Calculated results with some random noise added

approximate HSE06 gives the Li_Al-Ti_Al pair in wurtzite AlN in P63mc a charge transition level (+1/0) below the conduction band minimum of 5.58 eV.

approximate HSE06 gives C on Al's site next to Cl on O's site in alpha-Al2O3 (remark: C_Al–Cl_O(-3) has rearranged away from the named sites; C_Al–Cl_O can rearrange into a lower defect; the host may rearrange around C_Al(-3)) a binding energy of the -3 complex of 5.03 eV.

approximate HSE06 predicts that Nb substituting for Hf adjacent to substitutional Mg on the Hf site in baddeleyite-type HfO2 has a binding energy (positive if they attract) (Mg_Hf(-2) + Nb_Hf(0) → Mg_Hf–Nb_Hf(-2)) of 0.42 eV.

approximate HSE06 predicts that a nearest-neighbor pair of a missing silicon atom and arsenic at a silicon site in 4H-SiC (remark: As_Si–v_Si(0) can rearrange into a lower defect; As_Si–v_Si can rearrange into a lower defect; v_Si can rearrange into a lower defect) has a binding energy (positive if they attract) (between neutral defects) of 2.16 eV.